formula, symmetry, functional, static relative permittivity
MgInGaTeSe3, "P1, No. 1", ML-r2SCAN and r2SCAN+rVV10, 9.3